Output of a DFT surrogate:

ML-r2SCAN+rVV10 with HSE06 band edges predicts that the zirconium(10-10)–single-layer tin selenide interface (remark: this method failed a lab check) has a Schottky barrier to the conduction band of 0.7 eV.
ML-r2SCAN+rVV10 with HSE06 band edges gives the AuIn2(111)–single-layer gallium(II) sulfide interface (remark: this method failed a lab check) a Schottky barrier to the conduction band of 0.6 eV.
ML-r2SCAN+rVV10 with HSE06 band edges predicts that the rhenium(0001)–single-layer platinum disulfide interface (remark: this method failed a lab check) has a Schottky barrier to the conduction band of 1.2 eV.
ML-r2SCAN+rVV10 with HSE06 band edges gives the hafnium ditelluride–single-layer tungsten disulfide interface (remark: this method failed a lab check) a Schottky barrier to the conduction band of 1.1 eV.
ML-r2SCAN+rVV10 with HSE06 band edges predicts that the rhenium(0001)–single-layer antimony telluride interface (remark: this method failed a lab check) has a Schottky barrier to the conduction band of -0.4 eV.
ML-r2SCAN+rVV10 with HSE06 band edges predicts that monolayer ZrS2 on IrTe2 (remark: this method failed a lab check) has a Schottky barrier to the conduction band of 0.3 eV.
ML-r2SCAN+rVV10 with HSE06 band edges predicts that the vanadium nitride (100)–single-layer hafnium diselenide interface (remark: this method failed a lab check) has a Schottky barrier to the conduction band of 0.2 eV.
ML-r2SCAN+rVV10 with HSE06 band edges gives the nickel disilicide (111)–single-layer zirconium triselenide interface (remark: this method failed a lab check) a Schottky barrier to the conduction band of 0.4 eV.
ML-r2SCAN+rVV10 with HSE06 band edges predicts that the vanadium diselenide–single-layer zirconium triselenide interface (remark: this method failed a lab check) has a Schottky barrier to the conduction band of 0.6 eV.
ML-r2SCAN+rVV10 with HSE06 band edges predicts that monolayer Bi2Se3 on TaC(100) (remark: this method failed a lab check) has a Schottky barrier to the conduction band of -0.9 eV.
ML-r2SCAN+rVV10 with HSE06 band edges gives monolayer TiS3 on Cd(0001) (remark: this method failed a lab check) a Schottky barrier to the conduction band of 0.2 eV.
ML-r2SCAN+rVV10 with HSE06 band edges gives the bismuth(01-12)–single-layer gallium selenide interface (remark: this method failed a lab check) a Schottky barrier to the conduction band of 0.8 eV.
ML-r2SCAN+rVV10 with HSE06 band edges predicts that the Nb2CS2–single-layer lead iodide interface (remark: this method failed a lab check) has a Schottky barrier to the conduction band of 1.6 eV.
ML-r2SCAN+rVV10 with HSE06 band edges gives the aluminum(100)–single-layer MoSSe (S side down) interface (remark: this method failed a lab check) a Schottky barrier to the conduction band of 0.4 eV.
ML-r2SCAN+rVV10 with HSE06 band edges predicts that the cobalt(10-10)–single-layer h-BN interface (remark: this method failed a lab check) has a Schottky barrier to the conduction band of 2.4 eV.
ML-r2SCAN+rVV10 with HSE06 band edges predicts that the copper(100)–single-layer hafnium disulfide interface (remark: this method failed a lab check) has a Schottky barrier to the conduction band of 0.3 eV.
ML-r2SCAN+rVV10 with HSE06 band edges predicts that the antimony(01-12)–single-layer MoSi2N4 interface (remark: this method failed a lab check) has a Schottky barrier to the conduction band of 0.5 eV.
ML-r2SCAN+rVV10 with HSE06 band edges gives the rhenium(0001)–single-layer arsenene interface (remark: this method failed a lab check) a Schottky barrier to the conduction band of 0.7 eV.
ML-r2SCAN+rVV10 with HSE06 band edges gives monolayer MoSe2 on NiTe2 (remark: this method failed a lab check) a Schottky barrier to the conduction band of 0.8 eV.
ML-r2SCAN+rVV10 with HSE06 band edges gives the arsenic(0001)–single-layer α-In2Se3 (octahedral indium down) interface (remark: this method failed a lab check) a Schottky barrier to the conduction band of -0.3 eV.
ML-r2SCAN+rVV10 with HSE06 band edges predicts that the antimony(0001)–single-layer h-BN interface (remark: this method failed a lab check) has a Schottky barrier to the conduction band of 3.1 eV.
ML-r2SCAN+rVV10 with HSE06 band edges gives the tantalum carbide (100)–single-layer bismuth oxychloride interface (remark: this method failed a lab check) a Schottky barrier to the conduction band of -0.5 eV.
ML-r2SCAN+rVV10 with HSE06 band edges gives the ruthenium aluminide (110)–single-layer tin disulfide interface (remark: this method failed a lab check) a Schottky barrier to the conduction band of 0.8 eV.
ML-r2SCAN+rVV10 with HSE06 band edges gives monolayer MoSSe (Se side down) on Sb(0001) (remark: this method failed a lab check) a Schottky barrier to the conduction band of 0.5 eV.
ML-r2SCAN+rVV10 with HSE06 band edges predicts that monolayer InSe on Zn(10-10) (remark: this method failed a lab check) has a Schottky barrier to the conduction band of 0.2 eV.
ML-r2SCAN+rVV10 with HSE06 band edges gives monolayer WSi2N4 on ZrSiSe (remark: this method failed a lab check) a Schottky barrier to the conduction band of 2.0 eV.
ML-r2SCAN+rVV10 with HSE06 band edges predicts that monolayer antimonene on Pb(111) (remark: this method failed a lab check) has a Schottky barrier to the conduction band of 0.6 eV.
ML-r2SCAN+rVV10 with HSE06 band edges predicts that the zinc(0001)–single-layer WSSe (S side down) interface (remark: this method failed a lab check) has a Schottky barrier to the conduction band of 0.4 eV.
ML-r2SCAN+rVV10 with HSE06 band edges predicts that the titanium(10-11)–single-layer lead iodide interface (remark: this method failed a lab check) has a Schottky barrier to the conduction band of 1.1 eV.
ML-r2SCAN+rVV10 with HSE06 band edges predicts that the zirconium silicon telluride–single-layer molybdenum ditelluride interface (remark: this method failed a lab check) has a Schottky barrier to the conduction band of 1.2 eV.
ML-r2SCAN+rVV10 with HSE06 band edges predicts that monolayer WSi2N4 on Pb(110) (remark: this method failed a lab check) has a Schottky barrier to the conduction band of 0.6 eV.
ML-r2SCAN+rVV10 with HSE06 band edges gives the platinum(111)–single-layer zirconium nitride chloride interface (remark: this method failed a lab check) a Schottky barrier to the conduction band of 0.6 eV.